Estimates, from a fitted model

compound | ML-estimated polycrystalline shear modulus [GPa]
AlH6CN: 11.7
Ni4Sb9.3Sn2.7 (Im-3): 40.2
KNbLa2O6: 42.6
K3Li2In3Sb8O27: 53
TaAlCu2: 64
ZnH2: 15.6
Zr2Al0.4Pb0.6C: 86
GaHSe2: 18.3
AlCPd (Cmcm): 66
Cd2Fe: 29.3
Hf3Si0.4Ge0.6C2: 125
VSiSb: 94
SeF6: 4.27
Cu0.85Pd0.15Cl2: 8.5
Ho0.9Ce0.1: 23.2
Tb2S3O12: 25.7
La4MnOs: 16.9
Co2(FeSi)3: 105
NaAl4Ag9F22: 18.7
La0.75Nd0.25AgSO: 37.9
Cs3V5O14: 19.9
Ti2TaS: 87
CeC3F6: 10.4
Sn2SiMo5 (I4/mcm): 94
Mo0.0885Ti0.7965Cr0.112O0.0018: 39.3
ITiV: 27.5
LaGa0.2Ni4.8: 60
Mg2Ni0.049Si0.441Sn0.5Bi0.01: 38.5
LaMg2CoO5: 78
Ni0.3Rh0.7 (Fm-3m): 121
CoCu2Sb: 45.5
Ti3SiGe2: 87